Every entry in this file is a machine-learned estimate of what the listed functional would return, not a calculated or measured result. Some random noise has been added.

Here the dopant segregation energy (best interface site relative to the semiconductor interior, negative if the interface is preferred) for substitutional Al on the Si site at the interface between YGe (CrB type) and Si(110) (remark: an idealized interface) is given by surrogate r2SCAN as -0.85 eV.
Next is substitutional B at the buried interface of Lu-covered Si(110) (remark: an idealized interface), where surrogate r2SCAN puts the best-site segregation energy (interface minus semiconductor interior) at -0.6 eV.
With exchange and correlation described by surrogate r2SCAN, the dopant segregation energy for an extra N atom between lattice sites placed at the ZrVSi-on-Si(001) interface (remark: an idealized interface) is -1.8 eV.
For the interface segregation energy (referenced to the dopant inside the semiconductor, negative if the best interface site attracts it) of the La/Si(001) heterointerface hosting a substitutional P atom (remark: an idealized interface), surrogate r2SCAN yields -1.8 eV.
The surrogate r2SCAN value of the segregation energy (dopant energy at the best interface site minus that inside the semiconductor) for Sn substituting for Ge at the junction of NiSi2 and Ge(110) (remark: an idealized interface) is -0.4 eV.
Using surrogate r2SCAN, we find that the interfacial dopant segregation energy for interstitial Na at the YNi/Si(001) interface (remark: an idealized interface) is about -1.3 eV.
In surrogate r2SCAN, the interfacial segregation energy (energy at the preferred interface site, taking the semiconductor interior as zero) associated with a single O interstitial located at the Si(110)/Pt3In (relaxed from COD 9009698) boundary (remark: an idealized interface) is -0.3 eV.
Question: For interstitial Mo placed at the Au-on-Si(110) interface (remark: an idealized interface), what is the dopant segregation energy (best interface site relative to the semiconductor interior, negative if the interface is preferred) in surrogate r2SCAN? Answer: -1.23 eV.
For reference, the surrogate r2SCAN dopant segregation energy (positive if the dopant prefers the semiconductor interior to every interface site) for the Zn/Ge(001) interface with a single S atom replacing Ge (remark: an idealized interface) is -2.53 eV.
